Thanks — so V14Si19 has an ML-estimated shear modulus of 136 GPa, right?